Machine-learning estimates:

ML-r²SCAN+rVV10 with HSE06 band edges run on 1L-GeS/In(001) (remark: this method failed a lab check) finished: n-type barrier height = 0.85 eV
ML-r²SCAN+rVV10 with HSE06 band edges run on 1L-ZrNCl/ZrTe2 (remark: this method failed a lab check) finished: n-type barrier height = 0.40 eV
ML-r²SCAN+rVV10 with HSE06 band edges run on 1L-GeSe/Ni(111) (remark: this method failed a lab check) finished: n-type barrier height = 0.88 eV
ML-r²SCAN+rVV10 with HSE06 band edges run on 1L-MoSSe (S side down)/Cu3Au(111) (remark: this method failed a lab check) finished: n-type barrier height = 0.39 eV
ML-r²SCAN+rVV10 with HSE06 band edges run on 1L-Bi2Te3/Mg(10-10) (remark: this method failed a lab check) finished: n-type barrier height = -0.89 eV
ML-r²SCAN+rVV10 with HSE06 band edges run on 1L-MoS2/TaN(100) (remark: this method failed a lab check) finished: n-type barrier height = 0.38 eV
ML-r²SCAN+rVV10 with HSE06 band edges run on 1L-GeSe/HfN(100) (remark: this method failed a lab check) finished: n-type barrier height = 0.42 eV
ML-r²SCAN+rVV10 with HSE06 band edges run on monolayer h-BN on ZrC(100) (remark: this method failed a lab check) finished: n-type barrier height = 2.40 eV